Estimates for ideal, clean interfaces

P-3m1 Co2AlSi2(11-20) on Cmce P(010)
functional: estimated r2SCAN+rVV10
remark: this method failed a lab check: work of separation
interface separation energy: 1.51 J m-2

hexagonal ZrTe(10-10)/tetragonal LaOF(001) stack
functional: estimated r2SCAN+rVV10
remark: this method failed a lab check: work of separation
interface separation energy: 0.53 J m-2

cubic CdSe(110)/rhombohedral Ba2BiSbO6(10-14) stack
functional: estimated r2SCAN+rVV10
interface separation energy: 0.58 J m-2

hexagonal Ti2AlC(0001)/monoclinic BiS2(110) stack
functional: estimated r2SCAN+rVV10
remark: this method failed a lab check: work of separation
interface separation energy: 4.09 J m-2

monoclinic ZrS3(001)/orthorhombic Sr3GeO(100) stack
functional: estimated r2SCAN+rVV10
interface separation energy: 1.3 J m-2

P63mc InN(10-10) on I-42d MgGeAs2(100)
functional: estimated r2SCAN+rVV10
interface separation energy: 1.57 J m-2

cubic Na2Te(110)/orthorhombic YFeO3(100) stack
functional: estimated r2SCAN+rVV10
interface separation energy: 1.25 J m-2

cubic HfN(100)/hexagonal PrBr3(11-20) stack
functional: estimated r2SCAN+rVV10
remark: this method failed a lab check: work of separation
interface separation energy: 0.63 J m-2

trigonal Ta2C(01-11)/orthorhombic Ag2BaSnSe4(010) stack
functional: estimated r2SCAN+rVV10
remark: this method failed a lab check: work of separation
interface separation energy: 2.07 J m-2

Pnnm CrB4(101) on I4/mcm Cr5B3(001)
functional: estimated r2SCAN+rVV10
interface separation energy: 5.91 J m-2

cubic SrMg(100)/cubic K2Pt(110) stack
functional: estimated r2SCAN+rVV10
remark: this method failed a lab check: work of separation
interface separation energy: 1.32 J m-2

Pm-3m K3AuO(110) on F-43m GaP(110)
functional: estimated r2SCAN+rVV10
interface separation energy: 0.58 J m-2

rhombohedral B13C2(01-12)/hexagonal InN(10-10) stack
functional: estimated r2SCAN+rVV10
remark: this method failed a lab check: work of separation
interface separation energy: 3.14 J m-2

hexagonal YB2(10-11)/cubic K2S(111) stack
functional: estimated r2SCAN+rVV10
remark: this method failed a lab check: work of separation
interface separation energy: 0.48 J m-2

hexagonal AuSn(10-11)/cubic YZn(110) stack
functional: estimated r2SCAN+rVV10
interface separation energy: 2.49 J m-2

orthorhombic MgGeN2(010)/cubic SiGe(110) stack
functional: estimated r2SCAN+rVV10
interface separation energy: 2.36 J m-2